Co3Ga2Ge3O12 (Ia-3d) by ML-r2SCAN+U (remark: without LO-TO splitting) => highest optical phonon frequency at Γ 868 cm^-1
GaZrSb (P3m1, No. 156) by ML-r2SCAN => elastic shear modulus 50 GPa
AuIn2(111) contact to BiOBr monolayer by ML-r2SCAN+rVV10 with HSE06 band edges (remark: this method failed a lab check) => electron barrier height -0.41 eV
Sc2Zr15Y6C3N20 (R3m, No. 160) by ML-r2SCAN => B_0 229 GPa